Estimates, from a fitted model

Columns: ML-estimated fundamental band gap [electron volts]; ML-estimated highest optical mode frequency [cm⁻¹]; ML-estimated indentation hardness [GPa]
Zn2Ge2.3Si0.7O8 4.80 980 8
GeSb 0.63 210 1.0
SnSb0.98Bi1.02Te4 0.22 150 0.61
Ba0.5Ca0.5TiO3 3.43 740 7.4
CsK8(B7O12)3 6.03 1600 5.7
EuInSeO2 1.56 450 4.6
Rb2GeB1.2Bi2.8O9 3.21 1100 3.7
CaV2P2S0.45O8.55 1.69 1100 9